Surrogate-model predictions

| Formula | System | Functional | Migration barrier [eV] |
|---|---|---|---|
| bulk 2H-WS2 | Sb diffusing interstitially, q = +1 | ML-predicted r2SCAN | 1.17 |